Estimates for ideal, clean interfaces

| compound | theory | remark | ideal work of separation (W$_{sep}$) [J m-2] |
|---|---|---|---|
| film of zirconium(0001) on Ti$_3$InN(111) | estimated r2SCAN+rVV10 | - | 3.69 |
| film of ruthenium dioxide (110) on indium disilicate (010) | estimated r2SCAN+rVV10 | this method failed a lab check: work of separation | 0.87 |